| crystal | space group | case | method | ionization potential [eV] |
|---|---|---|---|---|
| Ca6SrZr(BO3)6 | R-3 | (11-20) face, from the bulk band edges | ML-r²SCAN | 4.7 |
| Li3Ag3Se2S | C2/c | (001) face, from the bulk band edges | ML-HSE | 5.2 |
| CsBiP2S6 | P21 | (112) surface, from the bulk band edges | ML-r2SCAN+rVV10 | 6.1 |
| TlAlO3 | Pnma | (001) face, from the bulk band edges | ML-r²SCAN | 6.6 |
| CuBe2CoO6 | P-1 | (1-20) face, from the bulk band edges | ML-r²SCAN | 7.0 |
| BNO4 | P2_1/c | (001) face, from the bulk band edges | ML-HSE | 9.5 |
| Cd2Si3NiF18 | P-1 | (100) face, from the bulk band edges | ML-r²SCAN | 9.4 |
| MgHg3S4 | P-43m | (110) surface, from the bulk band edges | ML-r2SCAN+rVV10 | 6.2 |